Surrogate-model predictions for real and hypothetical materials (not simulated directly)

Q: What does ML-r2SCAN+D3 give for amorphous S-Ge-Se-Er (29 at.% Ge, 23 at.% Se and 7 at.% Er, balance S) (remark: a learned potential made the glass)?
A: The formation energy per atom (ΔEf) is -0.38 eV atom⁻¹.

Q: What does ML-r2SCAN+D3 give for amorphous Ge10As11S79 (remark: a learned potential made the glass)?
A: The formation energy per atom (ΔEf) is -0.07 eV atom⁻¹.

Task: estimate the ML-r2SCAN result for amorphous aluminum scandium tantalum oxide (Al0.55Sc0.23Ta0.22O1.72) (remark: a learned potential made the glass).
Answer: formation energy per atom (ΔEf) -3.20 eV atom⁻¹

Task: estimate the ML-r2SCAN result for amorphous As81Ta19 oxide (remark: a learned potential made the glass).
Answer: formation energy per atom (ΔEf) -2.05 eV atom⁻¹

Q: What does ML-r2SCAN+D3 give for amorphous Si9Ge18As8Te65 (remark: a learned potential made the glass)?
A: The formation energy per atom (ΔEf) is 0.06 eV atom⁻¹.

Task: estimate the ML-r2SCAN result for amorphous Si55Ta38Ti7 oxynitride with 15% N (remark: a learned potential made the glass).
Answer: formation energy per atom (ΔEf) -2.60 eV atom⁻¹

Task: estimate the ML-r2SCAN+D3 result for amorphous S-Ge-Sb (40 at.% Ge and 17 at.% Sb, balance S) (remark: a learned potential made the glass).
Answer: formation energy per atom (ΔEf) -0.10 eV atom⁻¹

Q: What does ML-r2SCAN+D3 give for amorphous As28Ge14Si12Te46 (remark: a learned potential made the glass)?
A: The formation energy per atom (ΔEf) is 0.07 eV atom⁻¹.

Task: estimate the ML-r2SCAN result for amorphous TeScON (26.8 at.% Te, 11.5 at.% Sc, 43.9 at.% O and 17.9 at.% N) (remark: a learned potential made the glass).
Answer: formation energy per atom (ΔEf) -1.56 eV atom⁻¹

Q: What does ML-r2SCAN+D3 give for amorphous Ga16Ge5Te79 (remark: a learned potential made the glass)?
A: The formation energy per atom (ΔEf) is -0.05 eV atom⁻¹.

Task: estimate the ML-r2SCAN result for amorphous S88Al12 oxynitride with 19% N (remark: a learned potential made the glass).
Answer: formation energy per atom (ΔEf) -1.86 eV atom⁻¹

Task: estimate the ML-r2SCAN result for amorphous silicon titanium strontium oxide (Si0.51Ti0.3Sr0.19O1.81) (remark: a learned potential made the glass).
Answer: formation energy per atom (ΔEf) -3.08 eV atom⁻¹

Task: estimate the ML-r2SCAN result for amorphous silicon aluminum tantalum titanium oxide (Si0.42Al0.31Ta0.19Ti0.08O1.94) (remark: a learned potential made the glass).
Answer: formation energy per atom (ΔEf) -2.98 eV atom⁻¹

Q: What does ML-r2SCAN give for amorphous magnesium yttrium silicon oxide (Mg0.54Y0.33Si0.13O1.295) (remark: a learned potential made the glass)?
A: The formation energy per atom (ΔEf) is -3.17 eV atom⁻¹.

Q: What does ML-r2SCAN+D3 give for amorphous Se-Ge-As (25 at.% Ge and 12 at.% As, balance Se) (remark: a learned potential made the glass)?
A: The formation energy per atom (ΔEf) is -0.13 eV atom⁻¹.

Task: estimate the ML-r2SCAN result for amorphous SiTaAlON (22 at.% Si, 6.5 at.% Ta, 5.8 at.% Al, 59.1 at.% O and 6.6 at.% N) (remark: a learned potential made the glass).
Answer: formation energy per atom (ΔEf) -2.71 eV atom⁻¹